# Values estimated by a neural network for materials that may not exist

GeSeY$_2$ in No. 166 by ML-r2SCAN -> mean linear thermal expansion at 300 K 10.9 ppm/K
Nb$_2$W in No. 180 by ML-r2SCAN -> mean linear thermal expansion at 300 K 5.7 ppm/K
SmY3Ga6Ge4 in C2/m by ML-r2SCAN, quasi-harmonic to first order -> mean linear thermal expansion at 300 K by r2SCAN 14.6 10⁻⁶/K
AgAu$_6$Sb in No. 69 by ML-r2SCAN, quasi-harmonic to first order -> mean linear thermal expansion at 300 K by r2SCAN 21.4 10⁻⁶/K
Ca2AgSb in Fm-3m by ML-r2SCAN, quasi-harmonic to first order -> mean linear thermal expansion at 300 K by r2SCAN 21.6 10⁻⁶/K
Al$_2$IrLiTe$_4$ in No. 82 by ML-r2SCAN+rVV10 -> mean linear thermal expansion at 300 K 7.2 ppm/K
MoTi in No. 139 by ML-r2SCAN -> mean linear thermal expansion at 300 K 7.0 ppm/K
Ba6Au5Ge in Cmmm by ML-r2SCAN, quasi-harmonic to first order -> mean linear thermal expansion at 300 K by r2SCAN 19.4 10⁻⁶/K
BaSi$_3$Zn in No. 62 by ML-r2SCAN, quasi-harmonic to first order -> mean linear thermal expansion at 300 K by r2SCAN 13.5 10⁻⁶/K
Al$_3$Rh$_2$Sc$_2$ in No. 191 by ML-r2SCAN, quasi-harmonic to first order -> mean linear thermal expansion at 300 K by r2SCAN 10.1 10⁻⁶/K
BaSr in No. 225 by ML-r2SCAN -> mean linear thermal expansion at 300 K 19.7 ppm/K
Ho2Bi in P4/nmm by ML-r2SCAN, quasi-harmonic to first order -> mean linear thermal expansion at 300 K by r2SCAN 12.2 10⁻⁶/K
CuTa in No. 12 by ML-r2SCAN -> mean linear thermal expansion at 300 K 8.9 ppm/K
Ba$_2$NiP$_3$ in No. 14 by ML-r2SCAN, quasi-harmonic to first order -> mean linear thermal expansion at 300 K by r2SCAN 13.0 10⁻⁶/K
Mo$_3$Ni$_2$O$_8$ in No. 186 by ML-r2SCAN+U -> mean linear thermal expansion at 300 K 5.3 ppm/K
BO$_6$PdTa in No. 14 by ML-r2SCAN -> mean linear thermal expansion at 300 K 4.7 ppm/K
Cu$_8$O$_9$S$_3$Sr$_4$ in No. 14 by ML-r2SCAN -> mean linear thermal expansion at 300 K 13.1 ppm/K
MoNb$_5$ in No. 12 by ML-r2SCAN -> mean linear thermal expansion at 300 K 6.9 ppm/K
Rb3Ga6P3C3N8 in C2 by ML-r2SCAN -> mean linear thermal expansion at 300 K 8.4 ppm/K
N$_8$NbTi$_7$ in No. 225 by ML-r2SCAN -> mean linear thermal expansion at 300 K 7.5 ppm/K
LuAsSe4 in I-4m2 by ML-r2SCAN, quasi-harmonic to first order -> mean linear thermal expansion at 300 K by r2SCAN 12.2 10⁻⁶/K
Cr$_2$NSe in No. 194 by ML-r2SCAN, quasi-harmonic to first order -> mean linear thermal expansion at 300 K by r2SCAN 10.9 10⁻⁶/K
Ta4O5 in P42/nmc by ML-r2SCAN -> mean linear thermal expansion at 300 K 4.9 ppm/K
Bi$_6$Fe$_2$Ge$_3$Ir in No. 87 by ML-r2SCAN -> mean linear thermal expansion at 300 K 13.5 ppm/K
AlBePSe in No. 160 by ML-r2SCAN+rVV10, quasi-harmonic to first order -> mean linear thermal expansion at 300 K by r2SCAN 4.9 10⁻⁶/K
CeHo$_4$Sc$_3$Sr$_4$Te$_{16}$ in No. 62 by ML-r2SCAN, quasi-harmonic to first order -> mean linear thermal expansion at 300 K by r2SCAN 13.8 10⁻⁶/K
Lu16VW7O47 in C2/m by ML-r2SCAN, quasi-harmonic to first order -> mean linear thermal expansion at 300 K by r2SCAN 6.9 10⁻⁶/K
As$_3$BaRb in No. 12 by ML-r2SCAN, quasi-harmonic to first order -> mean linear thermal expansion at 300 K by r2SCAN 20.7 10⁻⁶/K
PrY3C24 in P6/mmm by ML-r2SCAN+rVV10, quasi-harmonic to first order -> mean linear thermal expansion at 300 K by r2SCAN 8.0 10⁻⁶/K
AsBa$_6$C$_3$N$_{10}$Ta$_3$ in No. 8 by ML-r2SCAN, quasi-harmonic to first order -> mean linear thermal expansion at 300 K by r2SCAN 9.5 10⁻⁶/K
Ag$_2$Cu$_7$O$_{12}$ in No. 71 by ML-r2SCAN, quasi-harmonic to first order -> mean linear thermal expansion at 300 K by r2SCAN 8.6 10⁻⁶/K
Al$_3$LaSe$_6$ in No. 163 by ML-r2SCAN, quasi-harmonic to first order -> mean linear thermal expansion at 300 K by r2SCAN 10.7 10⁻⁶/K